Learned estimates of DFT results for real and hypothetical materials (not first-principles results):

Q: What does ML-r2SCAN+rVV10 give for Cu3Au(111) on SrSnO3(001) (orthorhombic perovskite structure) (remark: this method failed a lab check)?
A: The separation work is 1.4 J/m2.

Task: estimate the ML model of the study of a defect (r2SCAN+rVV10, against HSE06's band edges) result for a $\mathrm{H_{i}}$ center in HgAg$_{2}$GeTeSe$_{3}$ (Cm, No. 8) (remark: further charges may be stable).
Answer: defect formation energy (DFE) with E$_{F}$ at the center of the band gap, under defect-favoring growth conditions 1.1 eV